# Surrogate-model predictions for possibly hypothetical materials (not calculations)

| crystal | functional | specific mass [g cm⁻³] |
|---|---|---|
| amorphous Ge34As29Ga15Se11S11 | an ML model of a learned potential | 4.63 |
| non-crystalline Si$_{0.94}$Ti$_{0.06}$O$_{1.56}$N$_{0.3}$ | an ML model of a learned potential | 2.39 |
| non-crystalline As$_{80}$S$_{14}$Si$_{6}$ | an ML model of a learned potential | 4.12 |
| non-crystalline Al$_{2}$O$_{3}$-La$_{2}$O$_{3}$-SiO$_{2}$ (33.3 mol% La$_{2}$O$_{3}$ and 29.1 mol% SiO$_{2}$, balance Al$_{2}$O$_{3}$) | an ML model of a learned potential | 4.36 |
| non-crystalline Al$_{0.56}$Si$_{0.44}$O$_{0.91}$N$_{0.54}$ | an ML model of a learned potential | 2.84 |
| non-crystalline Sc$_{2}$O$_{3}$/Ta$_{2}$O$_{5}$-doped SiO$_{2}$ (4.3 mol% Sc$_{2}$O$_{3}$ and 3.8 mol% Ta$_{2}$O$_{5}$) | an ML model of a learned potential | 2.61 |
| non-crystalline Al$_{2}$O$_{3}$-SrO-TiO$_{2}$ (34.1 mol% SrO and 3.3 mol% TiO$_{2}$, balance Al$_{2}$O$_{3}$) | an ML model of a learned potential | 3.26 |
| non-crystalline Si$_{0.91}$Sc$_{0.09}$O$_{1.7}$N$_{0.17}$ | an ML model of a learned potential | 2.38 |
| non-crystalline Ta$_{2}$O$_{5}$/Y$_{2}$O$_{3}$-doped SiO$_{2}$ (11.5 mol% Ta$_{2}$O$_{5}$ and 3.4 mol% Y$_{2}$O$_{3}$) | an ML model of a learned potential | 3.33 |
| non-crystalline Se$_{51}$Ge$_{38}$S$_{11}$ | an ML model of a learned potential | 4.14 |
| amorphous Si52Mg44Ti4 oxide | an ML model of a learned potential | 2.58 |
| non-crystalline Ta$_{0.51}$Si$_{0.38}$Sr$_{0.11}$O$_{1.46}$N$_{0.46}$ | an ML model of a learned potential | 5.50 |
| non-crystalline Si$_{0.65}$Al$_{0.32}$Y$_{0.03}$O$_{1.4}$N$_{0.29}$ | an ML model of a learned potential | 2.64 |
| non-crystalline Se$_{87}$Sb$_{13}$ | an ML model of a learned potential | 4.49 |
| non-crystalline Se$_{38}$As$_{37}$Sb$_{25}$ | an ML model of a learned potential | 4.94 |
| non-crystalline Si$_{35}$Ge$_{25}$S$_{21}$Te$_{13}$Sb$_{6}$ | an ML model of a learned potential | 3.81 |
| non-crystalline Sb$_{43}$S$_{24}$Ga$_{17}$Te$_{16}$ | an ML model of a learned potential | 5.21 |
| non-crystalline Se$_{58}$As$_{33}$In$_{9}$ | an ML model of a learned potential | 4.53 |
| non-crystalline SiO$_{2}$-Y$_{2}$O$_{3}$-Ta$_{2}$O$_{5}$ (20.9 mol% Y$_{2}$O$_{3}$ and 5.7 mol% Ta$_{2}$O$_{5}$, balance SiO$_{2}$) | an ML model of a learned potential | 3.76 |
| non-crystalline Sb$_{0.3}$Te$_{0.7}$ | an ML model of a learned potential | 6.09 |
| non-crystalline As$_{34}$Ge$_{33}$S$_{25}$Se$_{8}$ | an ML model of a learned potential | 4.09 |
| non-crystalline Si$_{0.48}$Al$_{0.36}$Ta$_{0.16}$O$_{1.73}$N$_{0.11}$ | an ML model of a learned potential | 3.35 |
| non-crystalline Si$_{0.72}$Ta$_{0.2}$Ti$_{0.08}$O$_{1.07}$N$_{0.69}$ | an ML model of a learned potential | 3.87 |
| amorphous Ge27Si6Se67 | an ML model of a learned potential | 3.76 |
| non-crystalline SiO$_{2}$-Li$_{2}$O-TiO$_{2}$ (34.5 mol% TiO$_{2}$ and 19 mol% Li$_{2}$O, balance SiO$_{2}$) | an ML model of a learned potential | 2.97 |
| non-crystalline Sb$_{83}$Ga$_{9}$Ge$_{8}$ | an ML model of a learned potential | 5.64 |
| non-crystalline Te$_{63}$Sb$_{20}$Ge$_{14}$Si$_{3}$ | an ML model of a learned potential | 5.62 |
| non-crystalline Se$_{37}$Te$_{35}$Ge$_{22}$Ga$_{6}$ | an ML model of a learned potential | 4.75 |
| non-crystalline Al$_{2}$O$_{3}$-SiO$_{2}$-La$_{2}$O$_{3}$ (33.8 mol% Al$_{2}$O$_{3}$ and 13.2 mol% La$_{2}$O$_{3}$, balance SiO$_{2}$) | an ML model of a learned potential | 3.37 |
| amorphous As92Ti8 oxynitride with 33% N | an ML model of a learned potential | 4.03 |
| amorphous Ti58Al23Si19 oxide | an ML model of a learned potential | 3.53 |
| amorphous Sc61Al35Ti4 oxide | an ML model of a learned potential | 3.57 |